# Surrogate-model predictions for possibly hypothetical materials (not calculations)

[ML-r2SCAN, quasi-harmonic to first order] TiCoN2 (P4/nmm, #129): direction-averaged linear expansion coefficient αL(300 K) computed with the r2SCAN functional = 9 ×10⁻⁶ K⁻¹
[ML-r²SCAN] Zr2B3 (Cmcm): average linear thermal expansion coefficient at 300 K = 6 ×10⁻⁶ K⁻¹
[ML-r²SCAN] Sr2ErGa2Ge2Rh2 (I41/amd): average linear thermal expansion coefficient at 300 K = 13 ×10⁻⁶ K⁻¹
[ML-r2SCAN, quasi-harmonic to first order] Y2ZrN3 (I4/mmm, #139): direction-averaged linear expansion coefficient αL(300 K) computed with the r2SCAN functional = 8 ×10⁻⁶ K⁻¹